Tl dissolved in Co at 400 K / ML-r²SCAN / free energy change per solute atom on segregation from the bulk to grain boundaries: -0.9 eV
F dissolved in Al at 900 K / ML-r²SCAN / free energy change per solute atom on segregation from the bulk to grain boundaries: -0.7 eV
Sn in Ru at 600 K / ML-r²SCAN / free energy change per solute atom on segregation from the bulk to grain boundaries: -0.7 eV
Mg dissolved in Ag at 550 K / ML-r²SCAN / free energy change per solute atom on segregation from the bulk to grain boundaries: -0.1 eV